Machine-learning estimates, not calculations

surrogate HSE06 predicts that the H_i defect as a nearest neighbour of Zn at an interstitial site in wurtzite ZnO (remark: shallow levels aren't counted) has a transition level above valence band (+3/+1) of 2.21 eV.
ML-estimated HSE06 gives Al on Si's site next to Cl on Si's site in 4H-SiC (space group P63mc) a binding energy for Al_Si(-1) + Cl_Si(+2) → Al_Si–Cl_Si(+1) of 1.05 eV.
ML-predicted r2SCAN gives interstitial Hf atoms, q = +2 in WSe2 (bulk 2H) a migration barrier of 1.74 eV.
surrogate r²SCAN gives vanadium migration by the vacancy mechanism in C (space group Fd-3m) (diamond-cubic, on C's site, paired with a vacancy of C, charge -1) a migration barrier of 8.16 eV.
estimated HSE06 gives a nearest-neighbor pair of a nitrogen interstitial and a beryllium interstitial in α-Al2O3 (remark: shallow levels aren't counted) a location of ε(+2/+1) above the valence band edge of 2 eV.
ML-estimated r2SCAN gives Pd migration by the vacancy mechanism in TiN (space group Fm-3m) (rock-salt, on N's site, paired with a vacancy of N) an energy barrier for diffusion (excluding formation) of 3.29 eV.
ML-r2SCAN gives interstitial As carrying total charge +3 in wurtzite AlN an energy barrier for diffusion (excluding formation) of 1.88 eV.
surrogate HSE06 predicts that Nb at a Hf site next to Re on the Hf site in monoclinic HfO2 (space group P21/c) has a binding energy evaluated at mid-gap of -0.13 eV.
surrogate r2SCAN gives interstitial Ta diffusion in GaAs (space group F-43m) (zinc-blende, charge 0) an energy barrier for diffusion (excluding formation) of 1.63 eV.
surrogate HSE06 gives an extra, interstitial H atom next to a K interstitial in crystalline InGaZnO4, with Ga and Zn ordered in rows a pair binding energy at total charge +2 of -0.15 eV.
estimated HSE06 predicts that a nearest-neighbor pair of a Cl_i interstitial and Mg on the Ga site in α-GaN has a binding energy (positive if they attract) (between neutral defects) of 3.4 eV.
ML-estimated HSE06 gives substitutional In on the B site and a single K atom replacing B side by side in bulk hexagonal BN a defect-pair binding energy for In_B(0) + K_B(0) → In_B–K_B(0) of 1.55 eV.
ML-predicted r2SCAN predicts that interstitial Ru diffusion in In2O3 (space group Ia-3) (bixbyite, charge 0) has a diffusion barrier of 1.58 eV.
surrogate HSE06 predicts that the B_Si substitutional defect with substitutional Pd on the Si site as its nearest neighbour in diamond cubic Si (space group Fd-3m) (remark: shallow levels aren't counted) has a E(0/-1) − E_VBM of 0.7 eV.
ML-estimated HSE06 predicts that the 1NN complex of the C_Ga substitutional defect with one Te atom in place of a host As atom in In0.5Ga0.5As, with In and Ga in alternate (001) planes (the real alloy is mostly random) has a binding energy at E_F = mid-gap of -0.28 eV.
ML-HSE06 gives O occupying one P site as a nearest neighbour of B substituting for In in cubic InP (space group F-43m) a fixed-charge binding energy for B_In(0) + O_P(0) + e⁻ → B_In–O_P(-1) of 0.42 eV.
ML-predicted HSE06 gives the oxygen vacancy next to interstitial chromium in rutile GeO2 a binding energy (positive if they attract) (v_O(+2) + Cr_i(+2) → v_O–Cr_i(+4)) of -0.87 eV.
ML-HSE06 predicts that a nearest-neighbor pair of rhenium on the silicon site and nitrogen at an oxygen site in alpha-quartz SiO2 has a E_B (neutral) of 3.04 eV.
ML-HSE06 predicts that a Nb_Cd substitution paired with zirconium at a cadmium site in zinc-blende CdTe (space group F-43m) (remark: shallow levels aren't counted) has a transition level for +3/+2 relative to the VBM of 0.84 eV.
ML-estimated HSE06 predicts that a nearest-neighbor pair of interstitial Be and As at a Ge site in diamond-cubic Ge (space group Fd-3m) has a binding energy (positive if they attract) (Fermi level at the conduction band's bottom) of 0.42 eV.
surrogate HSE06 predicts that the nearest-neighbour pair of Ga occupying one O site and Na occupying one Sc site in C-type Sc2O3 (remark: shallow levels aren't counted) has a -2/-3 charge-state transition energy above the VBM of 4.29 eV.
estimated r2SCAN predicts that La_Zn with a neighbouring V_Zn carrying total charge -1 in ZnS (zinc-blende) has an activation energy for migration of 1.8 eV.
surrogate HSE06 predicts that Si on Ca's site next to interstitial Mn in α-CaF2 has a stabilization energy of the pair in Si_Ca(+2) + Mn_i(0) → Si_Ca–Mn_i(+2) of 1.68 eV.
ML-predicted HSE06 gives the Se_N substitutional defect in the first coordination shell of Sb at a site normally held by Si in β-Si3N4 (space group P63/m) a Fermi-level-dependent binding energy at the conduction band's bottom of 0.72 eV.
surrogate HSE06 predicts that Ba at a Be site paired with a Cu atom at an interstitial site in wurtzite BeO (space group P63mc) has a complex binding energy, Ba_Be(-2) + Cu_i(-1) → Ba_Be–Cu_i(-3) of 0.69 eV.
surrogate HSE06 gives Re substituting for Zn immediately neighbouring one Ca atom in place of a host Zn atom in zinc-blende ZnSe (space group F-43m) (remark: shallow levels aren't counted) a location of ε(0/-1) above the valence band edge of 2.39 eV.
ML-r2SCAN gives interstitial N carrying total charge +3 in Y2O3 (space group Ia-3) (bixbyite) a kinetic barrier to long-range diffusion of 0.9 eV.
ML-estimated HSE06 predicts that the -1 state of diffusing Sb interstitials in litharge-type SnO has a hopping barrier for long-range diffusion of 0.76 eV.
ML-estimated HSE06 gives O at a site normally held by S and Cl at a site normally held by S on neighbouring sites in bulk 2H-MoS2 a binding energy (positive if they attract) (Cl_S(+1) + O_S(0) → Cl_S–O_S(+1)) of 0.16 eV.
ML-estimated HSE06 gives N_int^-3 in AlAs (space group F-43m) (zinc-blende) a rate-limiting migration barrier of 1.64 eV.
ML-HSE06 predicts that Mn in interstitial configuration, q = +2 in SiGe (ordered zinc-blende) has an energy barrier for diffusion (excluding formation) of 0.75 eV.
surrogate HSE06 predicts that Cd on Hf's site next to Te on O's site in Hf0.5Zr0.5O2 in hafnia's polar orthorhombic form, with Hf and Zr in alternate (001) planes (remark: shallow levels aren't counted) has a thermodynamic -2/-4 level above the valence band of 5.41 eV.